{"formula": "Zn(0001) in contact with tetragonal zirconia-type HfO2(001)", "xc": "ML-r2SCAN+rVV10", "remark": "this method failed a lab check", "reversible work per unit area to separate the interface into two free surfaces [J/m²]": 0.48}
{"formula": "RuAl(110) in contact with GaPO4(01−12)", "xc": "ML-r2SCAN+rVV10", "remark": "this method failed a lab check", "reversible work per unit area to separate the interface into two free surfaces [J/m²]": 1.22}
{"formula": "CuZn(110) on K-ended KMgF3(001) (cubic perovskite structure)", "xc": "ML-r2SCAN+rVV10", "remark": "this method failed a lab check", "reversible work per unit area to separate the interface into two free surfaces [J/m²]": 0.28}
{"formula": "La(001) on NbC(110) (rock salt structure)", "xc": "ML-r2SCAN+rVV10", "remark": "this method failed a lab check", "reversible work per unit area to separate the interface into two free surfaces [J/m²]": 3.64}
{"formula": "TiAl(101) in contact with TiSi(110)", "xc": "ML-r2SCAN+rVV10", "remark": "this method failed a lab check", "reversible work per unit area to separate the interface into two free surfaces [J/m²]": 3.00}
{"formula": "W(110) in contact with TiSi-terminated Ti5Si3(10−11)", "xc": "ML-r2SCAN+rVV10", "remark": "this method failed a lab check", "reversible work per unit area to separate the interface into two free surfaces [J/m²]": 4.40}
{"formula": "Ce(111) in contact with Ti-terminated Ti3AlC2(0001)", "xc": "ML-r2SCAN+rVV10", "remark": "this method failed a lab check", "reversible work per unit area to separate the interface into two free surfaces [J/m²]": 3.08}
{"formula": "Tl(0001) in contact with ZrN(001)", "xc": "ML-r2SCAN+rVV10", "remark": "this method failed a lab check", "reversible work per unit area to separate the interface into two free surfaces [J/m²]": 1.17}